CaWO4 (001) covered by Cr (100) by ML-r2SCAN+rVV10 -> smallest cross-interface atomic separation 1.95 Å
Mg2GeO4 (110) covered by NiAl (110) by ML-r2SCAN+rVV10 -> smallest cross-interface atomic separation 1.80 Å